Parameter used for NiBr2H4O2 — ML-estimated highest zone-center phonon frequency: 374 meV

Parameter used for Cs₀.₈₅Nd₀.₁₅NO₃ [R-3c] — ML-estimated highest zone-center phonon frequency: 181 meV

Parameter used for GdAlSi₄ — ML-estimated highest zone-center phonon frequency: 57.1 meV